Estimated by a model fitted to DFT

w-aluminum nitride, Hf_{Al}–Liᵢ complex by surrogate HSE06 (remark: shallow levels aren't counted) => (0/−1) defect level above the top of the valence band 5.23 eV